## monoclinic SrCaZnSb₂ (C2/c, #15)
ML-DFT (r2SCAN) results
formation enthalpy: -1.00 eV per atom